{"compound": "Hf3ZnNi10GeO19", "space_group": "C2", "method": "ML-r2SCAN+U", "hole eff. mass [m₀]": 4}
{"compound": "CaZrO2(OH)2", "space_group": "Cc", "method": "ML-r2SCAN", "hole eff. mass [m₀]": 3}
{"compound": "AlSnTaO6", "space_group": "No. 150", "method": "ML-r2SCAN+rVV10", "hole eff. mass [m₀]": 4}
{"compound": "CaSrSi", "space_group": "No. 216", "method": "ML-r2SCAN", "hole eff. mass [m₀]": 2.6}